formula & symmetry & system & functional & mean lattice thermal conductivity with one isotope of each element at 300 K by the Boltzmann equation in r2SCAN [W/(m K)] \\
\hline
MoAs2Cs2 & P3m1 & temperature: 300 & ML-r²SCAN+rVV10 & 1.1 \\
InSiS₃ & P3̄1m & - & ML-r²SCAN+D4 & 6 \\
SrBr₂ & Pnnm & - & ML-r2SCAN & 1.0 \\
Ni₁₅Ti₄O₂₄ & Cm & - & ML-r2SCAN & 11 \\